Surrogate-model predictions

Compound	Theory	Remark	Work of separation [J/m²]
TaB(101)–Zn(0001) interface	ML-predicted r²SCAN+rVV10	this method has passed no lab check, and failed one on pairs that react	2.67
Im-3m Na(110) on P-3m1 Co2AlSi2(11-20)	ML-predicted r²SCAN+rVV10	-	1.36
V-terminated V₃Si(001)–Rh(001) interface	ML-predicted r²SCAN+rVV10	this method has passed no lab check, and failed one on pairs that react	5.82
B2 YbIn(110) deposited on monoclinic Nb₆C₅(111̄)	ML-predicted r²SCAN+rVV10	-	2.88
Pm-3m Ti3InN(100) on I-42d CdSnP2(100)	ML-predicted r²SCAN+rVV10	this method failed a lab check: work of separation	2.51
orthorhombic Si₂N₂O(010) deposited on orthorhombic SrSi₆N₈(100)	ML-predicted r²SCAN+rVV10	-	4.91
body-centered cubic K(100) deposited on polar orthorhombic ZrO₂(100)	ML-predicted r²SCAN+rVV10	this method failed a lab check: work of separation	0.66
monoclinic NbAs₂(101̄) deposited on cubic YN(100)	ML-predicted r²SCAN+rVV10	this method failed a lab check: work of separation	0.99
B2 NdZn(111) deposited on rhombohedral NaErS₂(0001)	ML-predicted r²SCAN+rVV10	this method failed a lab check: work of separation	1.33
BeO(101̄0)–Ce(111) interface	ML-predicted r²SCAN+rVV10	this method failed a lab check: a work of adhesion's change between two substrates	1.01
cubic RuAl(111) deposited on α-BaCu₂Se₂(101)	ML-predicted r²SCAN+rVV10	this method failed a lab check: work of separation	2.57
face-centered cubic Pb(110) deposited on body-centered cubic Mo(110)	ML-predicted r²SCAN+rVV10	-	2.46